Estimates, from a fitted model

# ML-estimated bulk modulus [gigapascals]; ML-estimated volume per atom [Å³]; ML-estimated Hill shear modulus [GPa]; ML-estimated melting temperature [kelvins]; ML-estimated highest Raman-active frequency [cm⁻¹]
C1 Fe1 Mn1, 180, 9.56, 99, 1540, 700
NiPbO2, 65, 14.57, 30.3, 1479, 590
Al0.64Hg0.16Co6.32W0.88, 207, 11.74, 93, 1472, 320
Y0.02Tb0.98Rh3B, 177, 14.54, 72, 1900, 470
AgGaS0.1Se1.9, 53, 24.2, 17.6, 1113, 300
Te0.75S0.25F6, 9.3, 14.80, 5.9, 244, 940
Ni(BH4)2 (P42nm), 21.7, 8.43, 11.3, 431, 2900
TbC5O8, 36.4, 14.72, 14.8, 816, 2100